# Properties predicted by machine learning (not simulated directly)

[ML-r2SCAN] Sc₂ZnF₈ (C2): elastic constant (C66) = 28 GPa